Neural-network predictions for possibly hypothetical materials

P41212 TeO2(100) on P3221 SiO2(10-11), fit 2 by ML-r2SCAN+rVV10 => interface dipole -2.87 eV
triclinic BaH16O4Si14 (space group P-1) by ML-r2SCAN+rVV10 shifted to the HSE06 gap => refractive index at long wavelengths 2.07
Zr4BaTe5 (space group C2/m) by ML-r2SCAN+rVV10 => colour CIELAB (L*) 66.9
monoclinic HgO7Zn6 (space group C2) by ML-r²SCAN => largest clamped film e31f 1.31 C/m²